Properties predicted by machine learning

ML-r2SCAN meta-GGA run on ZnZrN [P3] finished: reflectance (650 nm) = 52.0 %
ML-r2SCAN meta-GGA run on ZrTa3Ni2 [Fmm2] finished: reflectance (650 nm) = 63.0 %
ML-r2SCAN meta-GGA run on Y8BaSe3Te4 [R-3m] finished: reflectance (650 nm) = 50.0 %
ML-r2SCAN meta-GGA run on Mg2V2Zn2Cu2PtAu7 [P-4m2] finished: reflectance (650 nm) = 61.9 %
ML-r2SCAN meta-GGA run on Hf3TiN2 [#164] finished: reflectance (650 nm) = 46.5 %
ML-r2SCAN meta-GGA run on Zr5Si3Bi [#193] finished: reflectance (650 nm) = 52.5 %
ML-r2SCAN meta-GGA run on Ba4Ni3Cu [#25] finished: reflectance (650 nm) = 48.3 %
ML-r2SCAN meta-GGA run on Ta3Ru4Sn [Pmmm] finished: reflectance (650 nm) = 49.9 %
ML-r2SCAN meta-GGA run on La3ZnO [#63] finished: reflectance (650 nm) = 66.4 %
ML-r2SCAN meta-GGA run on Sc2Pd9Li [#123] finished: reflectance (650 nm) = 48.3 %
ML-r2SCAN meta-GGA run on Mg2NiIr4Ge3 [P-4m2] finished: reflectance (650 nm) = 57.1 %
ML-r2SCAN meta-GGA run on BaNi5Si3 [#63] finished: reflectance (650 nm) = 58.2 %
ML-r2SCAN meta-GGA run on V2Pt3Zn [#123] finished: reflectance (650 nm) = 60.7 %
ML-r2SCAN meta-GGA run on Zr5VRu4 [#123] finished: reflectance (650 nm) = 55.6 %
ML-r2SCAN meta-GGA run on SrAg3Al2 [Cmcm] finished: reflectance (650 nm) = 58.5 %
ML-r2SCAN meta-GGA run on N5AuIn3 [#193] finished: reflectance (650 nm) = 25.9 %
ML-r2SCAN meta-GGA run on Zr3Ge2PdRuRh2 [Cm] finished: reflectance (650 nm) = 50.2 %
ML-r2SCAN meta-GGA run on Sc4AlCl6 [#55] finished: reflectance (650 nm) = 31.5 %
ML-r2SCAN meta-GGA run on TaZr2N [#36] finished: reflectance (650 nm) = 53.3 %
ML-r2SCAN meta-GGA run on SiInGa [#62] finished: reflectance (650 nm) = 73.9 %
ML-r2SCAN meta-GGA run on Pd2Rh3Sn2 [#160] finished: reflectance (650 nm) = 60.1 %
ML-r2SCAN meta-GGA run on Sr2Mg4SnLa3 [P-4m2] finished: reflectance (650 nm) = 59.2 %
ML-r2SCAN meta-GGA run on Sr2CaIn6NiAg4 [R-3] finished: reflectance (650 nm) = 67.4 %
ML-r2SCAN+rVV10 run on YTiBi4 [I422] finished: reflectance (650 nm) = 58.3 %